Rough figures, taken from calculations and perturbed at random.

With approximate r²SCAN, the metastable ε(+1/0) − E_v for the F(i)-C(Si) complex in zinc-blende Si0.5Ge0.5 (an ordered alloy) (remark: C_Si–F_i(+1) can rearrange into a lower defect; the host may rearrange around C_Si–F_i(0)) is 0.61 eV.
When Ba2ZnO3(001) [C2/c] deposited on BaTiO3(100) [P4mm] is treated with approximate r2SCAN+rVV10 with HSE06 band edges, the conduction band offset ΔE_c (positive if lower in the substrate) is about 0.87 eV.
The predicted valence band offset ΔE_v (positive if lower in the second layer) for the AlAs0.6875P0.3125/In0.3125Ga0.6875P interface, pseudomorphic on Al0.1875Ga0.8125As(001), using approximate HSE06+SOC, is -0.11 eV.
Result for diffusion of interstitial Fe in monoclinic ZrO2 (q = 0, unpaired electrons: 2), approximate HSE06 level, (1 0 0) in-plane migration barrier: about 2.46 eV.
The approximate r2SCAN (VASP, relaxed) result for the ΔΦ_Bn of sample 1 of the contact of amorphous Ti0.33Si0.67 on silicon with Si replaced by In at plane 2, site 1 (4 Si neighbours) is 0.02 eV.
For diffusion of interstitial N in CdTe (q = 0, unpaired electrons: 1) (remark: The search reached its limit of time before it had tried every likely hop, so a lower path is likelier than usual), the 3D migration barrier expected from approximate r²SCAN is about 0.77 eV.
Turning to a (10-12) grain boundary in Ru with interstitial O at site 1 and substitutional O at the loose site, the approximate r²SCAN E_seg per defect amounts to -1.59 eV.
Question: For GaGeTe on GaS, what is the conduction band offset ΔE_c (positive if lower in the bottom layer) in approximate r2SCAN+rVV10 with HSE06 band edges? Answer: about -0.3 eV.
For a system consisting of diffusion of interstitial Mo in rhombohedral LiTaO3 (q = +6) (remark: In r2SCAN the search met a form with two or more host atoms on other elements' sites, 2.7 eV under the path's top; The lowest form's or the saddle's largest moves, in the smaller cell and then in HSE06, add up to over 0.8 Å, so HSE06's value is less sure), the approximate r²SCAN upper bound to the energy barrier for migration in three dimensions is 4.7 eV.
